Surrogate-model predictions for possibly hypothetical materials (not first-principles results).

With ML-r2SCAN+U, we obtain for LuV18CuO42 [No. 8] (remark: without LO-TO splitting) a highest optical phonon frequency at Γ of 1002 cm^-1.
With ML-r2SCAN, we obtain for Ti3ZrO8 [No. 25] (at 300 K) a monoisotopic lattice thermal conductivity of 4 W/(m K).
With ML-r2SCAN+rVV10, we obtain for Er7S2(001) (P2_1/c) with an Al(110) (Fm-3m) overlayer (remark: this method failed a lab check) a work of interfacial separation of 2.4 J m⁻².
Calculations on a single Al ↔ Ti site swap in TiAl11Fe3Co3Cu6 [No. 3] (charge: 0) with ML-r2SCAN yield a formation energy of a pair of neighbouring anti-site defects of 0.5 eV.
Calculations on KNa3InGa3BiSb15 [No. 6] with ML-r2SCAN+rVV10 yield a formation energy per atom of -0.2 eV/atom.
With ML-HSE06 + SOC, we obtain for the AlP–Ga0.4375Al0.5625As heterointerface on a (001) AlP substrate (remark: this method failed a lab check) a conduction band lineup (Al0.5625Ga0.4375As measured from AlP) of 0.4 eV.
With ML-r2SCAN+rVV10, we obtain for LaSF(001) (P4/nmm) with a Pt(111) (Fm-3m) overlayer (remark: this method failed a lab check) a work of interfacial separation of 1.8 J m⁻².
Calculations on ZnS0.375Te0.625/In0.3125Ga0.6875P on InP(110) with ML-HSE06 + SOC (remark: this method failed a lab check) yield a conduction band lineup (In0.3125Ga0.6875P measured from ZnS0.375Te0.625) of -0.5 eV.
Calculations on TiP in contact with Si(110) with ML-r2SCAN with HSE06 band edges (remark: this method failed a lab check) yield a Schottky barrier Φn of 0.4 eV.
With ML-r2SCAN+U, we obtain for Cd3CaSb2O6 [P-3m1] a bulk modulus B of 68 GPa.
Calculations on HgZn3Te4 [No. 121] with ML-r2SCAN and r2SCAN+rVV10 yield an ε(0) of 12.
With ML-r2SCAN, we obtain for HfPdPtCu [No. 119] a modulus of rigidity of 78 GPa.
Calculations on the (012) surface of FeB-type zirconium monogermanide with ML-PBEsol yield a work function of 3.9 eV.
With ML-HSE06 + SOC, we obtain for the AlSb0.5625As0.4375–Al0.75In0.25As heterointerface on a (001) GaSb substrate (remark: this method failed a lab check) a valence band lineup (AlAs0.4375Sb0.5625 measured from In0.25Al0.75As) of 0.2 eV.
With ML-r2SCAN, we obtain for the (110) surface of RbAu4Bi4 [P42/nmc] a *CO adsorption energy ΔE from r2SCAN of -0.5 eV.
Calculations on a single N ↔ Ta site swap in Ta3N2Br [No. 213] (charge: 0) with ML-r2SCAN yield a formation energy of a pair of neighbouring anti-site defects of 7.2 eV.
Calculations on the (102) surface of BeGa2GeN4 [No. 121] with ML-r2SCAN+rVV10 yield a valence band maximum below the vacuum level of 5.7 eV.
Calculations on amorphous Sb75La25 oxide with ML-HSE06 (remark: a learned potential made the glass) yield a predicted bandgap energy with band tails included of 3.9 eV.
Calculations on CsAlTe2 [I4/mcm] with ML-r2SCAN+rVV10 yield a formation energy per atom of -1.0 eV/atom.
Calculations on Sr3CaCr16Sn4Se32 [No. 1] with ML-r2SCAN yield a formation energy per atom of -0.9 eV/atom.
With ML-r2SCAN+rVV10, we obtain for Te2MgSbAs [No. 36] (at 300 K) a monoisotopic lattice thermal conductivity of 1.9 W/(m K).
With ML-r2SCAN+rVV10, we obtain for the (010) surface of Tl4AtBr3 [Cmmm] a valence band maximum below the vacuum level of 5.4 eV.
Calculations on TlAuZn2 [No. 225] with ML-r2SCAN yield an ωp of 8.2 eV.
Calculations on Sr10B3CN8 [No. 65] with ML-r2SCAN (remark: without LO-TO splitting) yield a highest optical phonon frequency at Γ of 1908 cm^-1.